Machine-learning estimates, not calculations

ML-predicted HSE06 run on orthorhombic disilicon dinitride oxide (#36), Cl substituting for N paired with a H interstitial defect (Cl(N)–H(i)) (remark: shallow levels aren't counted) finished: (1+/3+) level relative to the valence band maximum = 1.69 eV
estimated HSE06 run on monoclinic zirconia, Ba substituting for Zr paired with C substituting for O (Ba(Zr)–C(O)) (remark: shallow levels aren't counted) finished: (4-/2-) level relative to the valence band maximum = 4.21 eV
ML-HSE06 run on bixbyite indium oxide, C substituting for In paired with Na substituting for In (C(In)–Na(In)) (remark: shallow levels aren't counted) finished: (1+/2+) level relative to the valence band maximum = 0.35 eV
estimated HSE06 run on h-BN (P63/mmc), Ta on B's site next to interstitial C (remark: shallow levels aren't counted) finished: (1+/2+) level relative to the valence band maximum = 1.05 eV
ML-HSE06 run on α-alumina, In substituting for Al paired with Ti substituting for Al (In(Al)–Ti(Al)) (remark: shallow levels aren't counted) finished: (3-/1-) level relative to the valence band maximum = 7.97 eV
surrogate HSE06 run on monoclinic ordered Hf0.5Zr0.5O2 (#7), La substituting for Hf paired with Sc substituting for Hf (La(Hf)–Sc(Hf)), atomically ordered alloy (remark: shallow levels aren't counted) finished: (2-/0) level relative to the valence band maximum = 1.28 eV
ML-HSE06 run on 2H-tungsten diselenide, Fe substituting for W paired with S substituting for Se (Fe(W)–S(Se)) (remark: shallow levels aren't counted) finished: (2-/0) level relative to the valence band maximum = 1.09 eV
surrogate HSE06 run on beta-silicon nitride (#176), Hf substituting for Si paired with Se substituting for N (Hf(Si)–Se(N)) (remark: shallow levels aren't counted) finished: (3-/2-) level relative to the valence band maximum = 5.53 eV
estimated HSE06 run on ferroelectric orthorhombic hafnium oxide, Y substituting for Hf paired with a native O interstitial (Y(Hf)–O(i)) (remark: shallow levels aren't counted) finished: (3-/1-) level relative to the valence band maximum = 2.45 eV
ML-estimated HSE06 run on 4H-silicon carbide (#186), Pd substituting for C paired with vanadium substituting for Si (remark: shallow levels aren't counted) finished: (1+/2+) level relative to the valence band maximum = 0.37 eV
estimated HSE06 run on aluminum nitride, Ca substituting for Al paired with Sr substituting for Al (Ca(Al)–Sr(Al)) (remark: shallow levels aren't counted) finished: (1-/0) level relative to the valence band maximum = 1.23 eV
ML-estimated HSE06 run on rutile GeO2 (P42/mnm), Lu on Ge's site next to Si on Ge's site (remark: shallow levels aren't counted) finished: (0/1+) level relative to the valence band maximum = 0.25 eV